Surrogate-model predictions

## TiN, Sr_N + V_N complex, rock-salt
ML-predicted r2SCAN results
long-range migration barrier: 3.5 eV

## bixbyite Sc2O3, Lu interstitial in the +3 charge state
ML-estimated r2SCAN results
energy barrier for diffusion (excluding formation): 2.21 eV

## ZrO2, Mn(i)^+1, tetragonal
surrogate r2SCAN results
migration barrier: 1.53 eV

## Si (space group Fd-3m), W on the Si site paired with a Si vacancy in the -1 charge state, diamond-cubic
ML-estimated r2SCAN results
migration barrier: 1.89 eV

## hexagonal MoS₂ (space group P6₃/mmc), vanadium interstitial migration, bulk 2H, charge state +2
ML-DFT-HSE06 results
migration barrier: 1.43 eV

## In2O3 (space group Ia-3), Cl interstitial with charge +3, bixbyite
surrogate r2SCAN results
migration barrier: 1.67 eV

## Y2O3 (space group Ia-3), Na migration by the interstitial mechanism, bixbyite, charge +1
ML-predicted r2SCAN results
migration enthalpy: 1.36 eV

## AlAs (space group F-43m), As-site N with an adjacent As vacancy with charge -1, zinc-blende
ML-r2SCAN results
migration energy: 2.58 eV

## ZnTe (space group F-43m), mobile interstitial W carrying total charge +6, zinc-blende
ML-predicted r2SCAN results
migration energy: 1.99 eV

## zinc-blende CdTe, Ru_int carrying total charge 0
ML-predicted HSE06 results
hopping barrier for long-range diffusion: 0.84 eV

## wurtzite AlN, Ag(i), q = 0
surrogate HSE06 results
kinetic barrier to long-range diffusion: 0.57 eV

## Cu2O, Sn_int, q = +4, cuprite
ML-r2SCAN results
migration enthalpy: 1.12 eV

## germanium, Hf interstitial in the +1 charge state
surrogate r2SCAN results
migration barrier: 1.81 eV

## YOF (space group R-3m), Si_int in charge state +4, rhombohedral
surrogate r2SCAN results
migration barrier: 2.18 eV

## fcc Au, F(i)
surrogate r2SCAN results
diffusion barrier: 0.35 eV

## Al2O3 (space group C2/m), W_Al bound to a nearest-neighbour Al vacancy in the -2 charge state, θ-phase
ML-predicted r2SCAN results
kinetic barrier to long-range diffusion: 2.96 eV